{"formula": "orthorhombic intermetallic Pd3Au4Al4", "sg": "Immm", "xc": "ML-DFT (r2SCAN)", "reflectivity at 633 nm [%]": 62}
{"formula": "rhombohedral intermetallic Sr2GaZn", "sg": "R3m", "xc": "ML-r2SCAN+rVV10", "reflectivity at 633 nm [%]": 63}
{"formula": "tetragonal intermetallic Ba3Zr", "sg": "P4/mmm", "xc": "ML-DFT (r2SCAN)", "reflectivity at 633 nm [%]": 56}
{"formula": "rhombohedral intermetallic BaZr7Zn10Au8", "sg": "R3", "xc": "ML-DFT (r2SCAN)", "reflectivity at 633 nm [%]": 56}
{"formula": "tetragonal ordered Ba0.6Ca0.4Al2InPt", "sg": "I4mm", "xc": "ML-DFT (r2SCAN)", "reflectivity at 633 nm [%]": 53}
{"formula": "trigonal intermetallic ZrRuIn2", "sg": "P3m1", "xc": "ML-DFT (r2SCAN)", "reflectivity at 633 nm [%]": 51}
{"formula": "tetragonal intermetallic Ca3In12Ga", "sg": "P4/mmm", "xc": "ML-DFT (r2SCAN)", "reflectivity at 633 nm [%]": 86}
{"formula": "orthorhombic SrCu2Ir2PtIn3", "sg": "Amm2", "xc": "ML-DFT (r2SCAN)", "reflectivity at 633 nm [%]": 59}
{"formula": "orthorhombic Ac3Ge2S", "sg": "Immm", "xc": "ML-DFT (r2SCAN)", "reflectivity at 633 nm [%]": 31}
{"formula": "trigonal lanthanum tin iodide (La4Sn2I3)", "sg": "P-3m1", "xc": "ML-r2SCAN+rVV10", "reflectivity at 633 nm [%]": 33}
{"formula": "rhombohedral intermetallic Zr2Cu2Zn15", "sg": "R-3m", "xc": "ML-DFT (r2SCAN)", "reflectivity at 633 nm [%]": 52}
{"formula": "Ru3In2Al", "sg": "P4/mmm", "xc": "ML-DFT (r2SCAN)", "reflectivity at 633 nm [%]": 36}
{"formula": "tetragonal intermetallic Pd2TiAl", "sg": "P4/mmm", "xc": "ML-DFT (r2SCAN)", "reflectivity at 633 nm [%]": 54}
{"formula": "orthorhombic Sr3InP2Ir2Rh3", "sg": "Cmm2", "xc": "ML-DFT (r2SCAN)", "reflectivity at 633 nm [%]": 51}
{"formula": "monoclinic La6Pb2PSe3", "sg": "C2/m", "xc": "ML-r2SCAN+rVV10", "reflectivity at 633 nm [%]": 31}
{"formula": "orthorhombic strontium gold arsenide (Sr2Au3As)", "sg": "Fmmm", "xc": "ML-DFT (r2SCAN)", "reflectivity at 633 nm [%]": 50}
{"formula": "rhombohedral intermetallic Ag3Ga4", "sg": "R3m", "xc": "ML-DFT (r2SCAN)", "reflectivity at 633 nm [%]": 82}
{"formula": "rhombohedral Zr9Ga2Si9C3", "sg": "R-3", "xc": "ML-DFT (r2SCAN)", "reflectivity at 633 nm [%]": 52}
{"formula": "tetragonal intermetallic Pd5AuBi2", "sg": "I4/mmm", "xc": "ML-DFT (r2SCAN)", "reflectivity at 633 nm [%]": 62}
{"formula": "Zr2Pt", "sg": "I4/mmm", "xc": "ML-DFT (r2SCAN)", "reflectivity at 633 nm [%]": 63}
{"formula": "tetragonal aluminum zinc silicide (Al2ZnSi)", "sg": "P4/mmm", "xc": "ML-DFT (r2SCAN)", "reflectivity at 633 nm [%]": 84}
{"formula": "cubic intermetallic MgLaIrIn", "sg": "F-43m", "xc": "ML-DFT (r2SCAN)", "reflectivity at 633 nm [%]": 45}
{"formula": "orthorhombic barium yttrium ruthenium phosphide (Ba3YRu8P8)", "sg": "Immm", "xc": "ML-DFT (r2SCAN)", "reflectivity at 633 nm [%]": 43}
{"formula": "hexagonal intermetallic Ir6Sn5Bi", "sg": "P-62m", "xc": "ML-DFT (r2SCAN)", "reflectivity at 633 nm [%]": 57}